# Predictions of a model fitted to DFT for known or invented materials

P-Ca-O glass (cation ratio P:Ca = 86:14)
functional: ML-r²SCAN+rVV10
remark: a learned potential made the glass
density (d): 2.61 g/cm3

Se-Te-Ge-Ag glass (26 at.% Te, 17 at.% Ge and 10 at.% Ag, balance Se)
functional: ML-r²SCAN+rVV10
remark: a learned potential made the glass
density (d): 5.24 g/cm3

RbNdO2(0001)/Bi2Te3(0001) stack
functional: ML-r²SCAN+rVV10 with HSE06 band edges
remark: 4f levels left out
VBM of RbNdO2 relative to Bi2Te3: 0.41 eV

Y3Zr2Sb3 (yttrium zirconium antimonide) (space group P4/mmm, #123)
functional: ML-r2SCAN
modulus of rigidity: 41.2 GPa